Zr₂Rh/Cd₂SeTe (110) by ML-r²SCAN => interface energy -0.08 J/m²
Sc₃BH₇C₆BrO₅ (space group C2/m, No. 12) by ML-r2SCAN+rVV10 => bulk modulus 30.9 GPa
Li₂HfSc₂Te₅S(010) (space group Pmm2, No. 25) by an ML model of the study of adsorption in HSE06+D4 (starting from r2SCAN+rVV10's structures) => adsorption energy of CO by HSE06+D4 -0.68 eV
amorphous Nb74N26 oxynitride with 39% N by ML-r2SCAN+rVV10 (remark: a learned potential made the glass) => Young's modulus 101 GPa
Pb₂Ge₇O₁₆ (space group P-4b2, No. 117), Geᵢ, Δμ at the growth limit of lowest defect ΔHf by ML-r2SCAN with HSE06 band edges (remark: further charges may be stable) => formation energy with Fermi level in mid gap 1.78 eV
Sr5Co3Mn3Ti5O24 (space group P1) by ML-r2SCAN+U => hole mass 6.5 m_e
LaCeO2 (space group P-6m2) by ML-r²SCAN => plasma frequency 1.83 eV
Sr₂HfZr₂O₈ (space group R-3m, No. 166) by ML-r2SCAN+rVV10 => energy of formation -3.57 eV/atom
Ho₂O₂Se (0001)/cubic CsPbBr₃ (100) heterointerface by ML-r2SCAN+rVV10 with HSE06 band edges (remark: 4f levels left out) => valence offset (film less substrate) 0.10 eV
Sr2MgAl2 (space group Immm) by ML-r²SCAN => energy of formation -0.17 eV/atom
Ca₂NiSn₆ (space group Fm-3m, No. 225) by ML-r²SCAN => estimated band gap 0.00 eV
V₃Pd/BAs (110) by ML-r²SCAN => interface energy 0.88 J/m²
amorphous Bi₀.₆₆W₀.₂Ba₀.₀₈Hf₀.₀₆O₁.₇₉ by ML-r²SCAN (remark: a learned potential made the glass) => static dielectric constant 22.2
Pb₂OBr₂ (space group C2/m, No. 12) by ML-HSEsol (remark: without LO-TO splitting) => top optical phonon 546 cm-1
NaBi₂S₃F (space group P2₁/m, No. 11) by ML-r²SCAN => bulk modulus 40.6 GPa
FeAlSi₂ (space group Pbca, No. 61) by ML-r²SCAN => plasma frequency 1.88 eV
K₂Pt (111) on top of Sr₂NI (10-14) by ML-r2SCAN+rVV10 (remark: this method failed a lab check) => work of separation 0.38 J/m²
TiRu on AlP(001) by ML-r2SCAN with HSE06 band edges (remark: this method failed a lab check) => electron barrier 0.59 eV
Hf₃ScBe₆ (space group Cmcm, No. 63) by ML-r²SCAN => shear modulus 81 GPa
InNb on amorphous ZrO2 by ML-r²SCAN (remark: a learned potential made the glass; this method failed a lab check) => effective work function 4.03 eV
SrPb₂Br₆·5H₂O (space group C2/c, No. 15) by ML-r²SCAN => energy of formation -1.24 eV/atom
NbMoSb₆(011) (space group Pmm2, No. 25) by ML-RPBE => adsorption energy of CO by RPBE -1.17 eV
AlTa₃O₉ (space group P2₁/c, No. 14) by ML-r²SCAN => static permittivity 23.6
AuInSiTe4 (space group Cmm2), (023) surface by ML-r²SCAN => surface energy 0.23 J/m2